Surrogate-model predictions

crystal; method; interfacial work of separation [J/m²]
I4/mcm W5Si3(110) on P-3m1 Ta2C(01-11); ML-predicted r2SCAN+rVV10; 4.19
tetragonal magnesium bismuthate (100)/cubic potassium iodide (100); ML-predicted r2SCAN+rVV10; 0.47